formula; symmetry; system; theory; remark; result
Cl10CoW2; Cc; -; ML-r2SCAN+U+rVV10; -; hole effective mass mh* 7.3 m0
a-In0.58Zn0.28Hf0.1Al0.04O1.41; -; -; ML-r2SCAN; a learned potential made the glass; static dielectric constant ε0 15.9
β-Al0.75In0.5Ga0.75O3/β-(In0.125Ga0.875)2O3 heterojunction grown on β-Al0.5In0.5GaO3(010); -; -; an ML model of a dielectric-dependent hybrid+SOC; this method failed a lab check; CBO (β-In0.25Ga1.75O3 relative to β-Al0.75In0.5Ga0.75O3) -0.24 eV
F12Sb2Xe; P2_1; -; ML-r2SCAN+rVV10; -; hole effective mass mh* 27.8 m0
B4GdO12Sc3; R32; -; ML-r2SCAN; -; hole effective mass mh* 2.98 m0
GeMg24O32Zn7; Pm-3m; -; ML-r2SCAN; -; hole effective mass mh* 1.37 m0
Hf2InIrO6; P-1; (010) surface; ML-r2SCAN; -; surface formation energy 0.74 J/m2
cubic platinum(100) on top of hexagonal boron nitride (0001); -; -; ML-r2SCAN+rVV10; this method failed a lab check; ideal work of separation (W_sep) 0.58 J/m2
As2Nb6S7; Cm; -; ML-r2SCAN; -; predicted Eg 0.00 eV
CaLu2S5SeZr; P1; neutral vacancy on the lutetium sublattice, at the Lu-rich extreme; ML-r2SCAN; -; defect formation energy 8.62 eV
ZnMnTa2O8; C2; -; ML-r2SCAN+U; -; hole effective mass mh* 3.8 m0
AuPt9Ti2; P4/mmm; -; ML-r2SCAN; -; predicted Eg 0.00 eV
orthorhombic platinum silicide (011) on top of tetragonal zinc aluminum telluride (100); -; -; ML-r2SCAN+rVV10; this method failed a lab check; ideal work of separation (W_sep) 0.77 J/m2
K4La3VO8; R-3m; -; ML-r2SCAN+U; -; predicted Eg 1.58 eV
a-Nb0.63Ta0.23Y0.14O2.36; -; -; ML-r2SCAN with HSE06's shift; "a learned potential made the glass; this method failed a lab check"; predicted Tauc gap 4.30 eV
gold(111) on hafnium disilicide (101); -; -; ML-r2SCAN+rVV10; this method failed a lab check; separation work 2.50 J/m2
As3In2PY2 (101); C2; -; ML-r2SCAN+rVV10; -; ionization energy 4.80 eV
La3RuSi3; Pnma; Ru_Si + Si_Ru antisite pair, charge: 0; ML-r2SCAN; -; formation energy of a close antisite pair 1.67 eV
MgNiIn2; Cmcm; (130) surface; ML-r2SCAN; -; surface formation energy 0.87 J/m2
a-Si0.84Al0.16O1.92; -; -; an ML model of a learned potential; -; density (d) 2.24 g cm⁻³
cubic nickel monoaluminide (110)/trigonal hafnium disulfide (0001); -; -; ML-r2SCAN+rVV10 with HSE06 band edges; this method failed a lab check; electron barrier height 0.21 eV
In0.3125Al0.6875As0.1875P0.8125/AlGaAs (68.75% Al) heterojunction grown on In0.375Al0.625As(001); -; -; ML-HSE06+SOC; this method failed a lab check; CBO (Al0.6875Ga0.3125As relative to In0.3125Al0.6875As0.1875P0.8125) 0.21 eV
BaNiO2; Cmcm; F on O's site; ML-r2SCAN with HSE06 band edges; further charges may be stable; ε(0/+1) − Ev 1.27 eV
Ca2TaN3; Immm; neutral N vacancy, N-rich; ML-r2SCAN; -; defect formation energy 2.57 eV
Ag2InPb3Pd8; I4mm; -; ML-r2SCAN; -; ΔHf -0.26 eV atom⁻¹
BaZr0.75Hf0.25O3/LaAl0.5Sc0.5O3 heterojunction grown on CaZrO3(001); -; -; an ML model of a dielectric-dependent hybrid+SOC; this method failed a lab check; CBO (LaAl0.5Sc0.5O3 relative to BaZr0.75Hf0.25O3) 1.43 eV
ScNbRu2Sn2; R3m; (0001) surface; ML-RPBE; -; OH adsorption energy (RPBE) -1.45 eV
HgK6Se4; P6_3mc; -; ML-DD-RSH-CAM with spin-orbit coupling; -; predicted Eg 3.15 eV
CoTbV3; Cmmm; -; ML-r2SCAN; -; modulus of rigidity (G) 40.5 GPa
TlTeIF2; P1; -; ML-r2SCAN+rVV10; -; hole effective mass mh* 0.93 m0
monoclinic Bi2In4S9(101) grown on rhombohedral LaSb5O12(10-11); -; -; ML-r2SCAN+rVV10 with HSE06 band edges; -; VBO (Bi2In4S9 relative to LaSb5O12) 1.55 eV
gold(001) on sodium oxide (110); -; -; ML-r2SCAN+rVV10; this method failed a lab check; separation work 1.11 J/m2